Estimates for ideal, clean interfaces

ML-predicted r²SCAN+rVV10 gives Pm-3n V3Ge(111) on P63/mmc K3P(0001) (remark: this method failed a lab check: work of separation) a work of separation of 0.94 J/m². ML-predicted r²SCAN+rVV10 predicts that SnSe(010) [Cmcm] with a cubic TiN(100) overlayer (remark: this method failed a lab check: work of separation) has a work of separation of 0.98 J/m². ML-predicted r²SCAN+rVV10 gives hexagonal CrSi₂(10-10) with a half-Heusler TmNiSb(110) overlayer a work of separation of 3.11 J/m². ML-predicted r²SCAN+rVV10 predicts that trigonal SiTe₂(01-11) with a CaF2-type NiSi₂(111) overlayer has a work of separation of 0.89 J/m². ML-predicted r²SCAN+rVV10 gives cubic Rb₂Se(110) with a hexagonal Zr₅Ge₃(10-10) overlayer (remark: this method failed a lab check: work of separation) a work of separation of 1.04 J/m². ML-predicted r²SCAN+rVV10 predicts that hexagonal Pt₂Si₃(0001) with an orthorhombic HfTe₅(010) overlayer has a work of separation of 0.87 J/m². ML-predicted r²SCAN+rVV10 predicts that Pm-3m NdHg(111) on P6/mmm HfB2(10-11) has a work of separation of 2.46 J/m². ML-predicted r²SCAN+rVV10 gives Pnma ZrPtGe(101) on P6/mmm VB2(10-11) a work of separation of 2.83 J/m². ML-predicted r²SCAN+rVV10 gives Pm-3m MgAg(100) on Pmn21 Te2SO7(110) (remark: this method failed a lab check: work of separation) a work of separation of 1.71 J/m². ML-predicted r²SCAN+rVV10 gives Ir(111)/N-terminated Ta₂N(0001) (ε-Fe2N structure) (remark: this method has passed no lab check, and failed one on pairs that react) a work of separation of 2.86 J/m². ML-predicted r²SCAN+rVV10 gives cubic KZnF₃(100) with a cubic TaN(100) overlayer (remark: this method failed a lab check: work of separation) a work of separation of 1.46 J/m². ML-predicted r²SCAN+rVV10 gives R-3c Cr2O3(01-12) on Cm AlGa3N4(010) [wurtzite (11-20)] a work of separation of 3.16 J/m². ML-predicted r²SCAN+rVV10 gives orthorhombic Cs₂S₃(010) with a cubic YMg(100) overlayer (remark: this method failed a lab check: work of separation) a work of separation of 2.69 J/m². ML-predicted r²SCAN+rVV10 predicts that tetragonal Nb₅Si₃(110) with a hexagonal YSi₂(11-20) overlayer has a work of separation of 3.34 J/m². ML-predicted r²SCAN+rVV10 gives cubic ZrRh₃(110) with a cubic Co₂MnSi(110) overlayer a work of separation of 4.48 J/m². ML-predicted r²SCAN+rVV10 predicts that Pm-3m Sr3SnO(100) on P6/mmm YGa2(0001) has a work of separation of 1.76 J/m². ML-predicted r²SCAN+rVV10 gives rhombohedral Y₂C(10-14) with a fcc Cu(100) overlayer a work of separation of 2.26 J/m². ML-predicted r²SCAN+rVV10 gives Sc(0001) on VSi-ended V3Si(001) (A15 structure) (remark: this method has passed no lab check, and failed one on pairs that react) a work of separation of 3.76 J/m². ML-predicted r²SCAN+rVV10 predicts that P-62m CaAgAs(10-10) on R3m MoS2(0001) has a work of separation of 0.65 J/m². ML-predicted r²SCAN+rVV10 predicts that trigonal BaMg₂Bi₂(10-11) with a B1 LaBi(100) overlayer (remark: this method failed a lab check: work of separation) has a work of separation of 0.84 J/m². ML-predicted r²SCAN+rVV10 predicts that A-Nd₂O₃(0001) with an orthorhombic PdSi(111) overlayer (remark: this method failed a lab check: work of separation) has a work of separation of 1.25 J/m². ML-predicted r²SCAN+rVV10 gives Hf(0001)/TaN-terminated Ta₂N(−12−11) (ε-Fe2N structure) (remark: this method has passed no lab check, and failed one on pairs that react) a work of separation of 4.54 J/m². ML-predicted r²SCAN+rVV10 predicts that tetragonal Ta₂B(001) with a tetragonal Mo₃B₂(201) overlayer has a work of separation of 5.17 J/m². ML-predicted r²SCAN+rVV10 predicts that tetragonal CdAs₂(100) with a rhombohedral Al₂O₃(01-12) overlayer has a work of separation of 0.67 J/m².